Values estimated by a neural network for real and hypothetical materials (not first-principles results):

With ML-PBEsol, we obtain for Tm4Er8S9 [C2/m] a shear modulus G of 50 GPa.
With ML-r2SCAN+rVV10, we obtain for manganese dichloride [P-3m1] a shear modulus G of 12.5 GPa.
Calculations on La6CoPr2Pd [Imma] with ML-r2SCAN yield a shear modulus G of 13.6 GPa.
Calculations on SnRhCl5 [P212121] with ML-r2SCAN yield a shear modulus G of 4.84 GPa.
With ML-r2SCAN+rVV10, we obtain for NbNa3Se4 [P-43m] a shear modulus G of 3.91 GPa.
With ML-r2SCAN+rVV10, we obtain for TiSc2Ca15As12 [Fm-3m] a shear modulus G of 27.5 GPa.
Calculations on Ta2LiAsTe2 [P2] with ML-r2SCAN+rVV10 yield a shear modulus G of 43.5 GPa.
Calculations on C18H20CuN6O10 [P-1] with ML-r2SCAN+rVV10 yield a shear modulus G of 8.4 GPa.
With ML-r2SCAN, we obtain for HfSm2O5 [Pnma] a shear modulus G of 69 GPa.
With ML-PBEsol, we obtain for Hf3Sc2Cr3Si7 [P-4m2] a shear modulus G of 101 GPa.
With ML-r2SCAN+rVV10, we obtain for C4H6BF4LiO2 [P212121] a shear modulus G of 5.9 GPa.
Calculations on VTaO4F2 [P1] with ML-r2SCAN yield a shear modulus G of 33.6 GPa.
Calculations on WV3 [Pm-3n] with ML-r2SCAN yield a shear modulus G of 44.0 GPa.
Calculations on zinc-blende yttrium(III) nitride with ML-r2SCAN+rVV10 yield a shear modulus G of 32.5 GPa.
Calculations on InPt2Ag3 [P31m] with ML-r2SCAN yield a shear modulus G of 38.0 GPa.
With ML-r2SCAN, we obtain for Ir4W5Ti [R-3m] a shear modulus G of 164 GPa.
With ML-r2SCAN+rVV10, we obtain for PuAg2K2S4 [C2/m] a shear modulus G of 19.0 GPa.
Calculations on Ir2Co8Ac [C2/m] with ML-r2SCAN yield a shear modulus G of 57 GPa.
Calculations on La3Pd2Cu3 [Cmcm] with ML-r2SCAN yield a shear modulus G of 15.0 GPa.
With ML-r2SCAN, we obtain for Zr18Na8N27 [P-3m1] a shear modulus G of 75 GPa.
Calculations on Cu8Al8HfSr6 [P-31m] with ML-r2SCAN yield a shear modulus G of 26.2 GPa.
Calculations on Ta6Sr12PO28 [Cm] with ML-r2SCAN yield a shear modulus G of 54 GPa.
Calculations on Pd6ZnO8 [Fm-3m] with ML-r2SCAN yield a shear modulus G of 30.4 GPa.
Calculations on Ga4ZnMnTi2 [P4/mmm] with ML-r2SCAN yield a shear modulus G of 73 GPa.